Please note that all values here are machine-learned estimates of the indicated method's results, not actual calculations or measurements. Some random noise has been added.

The estimated HSE06 pair dissociation energy (energy needed to split the neutral pair into isolated neutral defects) for one Ta atom in an interstitial position trapped at a vacant O site in monoclinic ZrO2 is 0.77 eV.
Next is a vacant W site next to the As_S substitutional defect in bulk 2H-WS2 (remark: all defects neutral), where estimated HSE06 puts the defect-defect binding energy at about 1.2 eV.
In the case of the 1NN complex of a single Au interstitial with the O-on-P substitution in GaP, the pair stabilization energy (energy saved by combining two neutral defects into a neutral complex) from estimated HSE06 is 1.7 eV.
Note on the first-neighbour pair formed by a single Sr atom replacing W and Ti at an interstitial site in bulk 2H-WSe2: pair stabilization energy (energy saved by combining two neutral defects into a neutral complex) with estimated HSE06 is about 2.3 eV.
Turning to the 1NN complex of Si substituting for Zr with the O interstitial in Hf0.5Zr0.5O2 in hafnia's polar orthorhombic form, with Hf and Zr in alternate (001) planes, the estimated HSE06 binding energy (drop in energy from two distant neutral defects to one neutral pair) amounts to 0.12 eV.
In estimated HSE06, the pairwise binding energy associated with Ba on the Te sublattice next to substitutional N on the Mo site in monolayer MoTe2 (remark: all defects neutral) is 2.3 eV.
At the estimated HSE06 level, the binding energy (drop in energy from two distant neutral defects to one neutral pair) for one Mn atom in an interstitial position and vanadium at a site normally held by B side by side in BAs is about 1.73 eV.
Density functional theory with estimated HSE06 puts the neutral-pair binding energy for a vacant Hf site in Hf0.5Zr0.5O2 in hafnia's polar orthorhombic form, with Hf and Zr in alternate (001) planes after capturing the Li_i defect at 6.25 eV.
Within the estimated HSE06 approximation, the binding energy (neutral pair relative to its separate neutral parts, positive if bound) for Au at a site normally held by Ga immediately neighbouring substitutional S on the As site in In0.5Ga0.5As, with In and Ga in alternate (001) planes (the real alloy is mostly random) takes the value about 0.9 eV.
What does estimated HSE06 give for the pair binding energy of substitutional Cl on the O site adjacent to the Cr_i defect in GeO2 (P3121) (remark: all defects neutral)? 0.0 eV.
Property: defect-defect binding energy; system: the As monovacancy in AlAs (F-43m) after capturing an interstitial F atom (remark: all defects neutral); estimated HSE06 value: 3.93 eV.
The value we adopt for the estimated HSE06 defect-defect binding energy of the Ga_Zr substitutional defect immediately neighbouring Bi on the O sublattice in Hf0.5Zr0.5O2 in hafnia's polar orthorhombic form, with Hf and Zr in alternate (001) planes (remark: all defects neutral) is 3.63 eV.
Estimated HSE06 predicts the pair binding energy for the nearest-neighbour configuration of vanadium at a site normally held by Ga and Ag substituting for Ga in β-Ga2O3 (remark: all defects neutral) to be 3.8 eV.
Question: For the first-neighbour pair formed by the V_Be defect and the In_Be substitutional defect in wurtzite BeO, what is the pair binding strength (energy by which the neutral pair lies below its separate neutral constituents) in estimated HSE06? Answer: 7.30 eV.
